Machine-learning estimates, not calculations

| crystal | functional | remark | work of separation W_sep [J/m2] |
|---|---|---|---|
| CaTi2O4 (021) (Cmcm) on Ir (111) (Fm-3m) | ML-estimated r²SCAN+rVV10 | - | 3.92 |
| MoP (10-10) (P-6m2) on Ba3Nb2O8 (0001) (R-3m) | ML-estimated r²SCAN+rVV10 | this method failed a lab check: work of separation | 0.42 |
| MoB2 (10-11) (R-3m) on Sn (100) (I41/amd) | ML-estimated r²SCAN+rVV10 | - | 2.51 |
| P6322 Ni3N(10-11) on P63/mmc Ru(0001) | ML-estimated r²SCAN+rVV10 | - | 4.31 |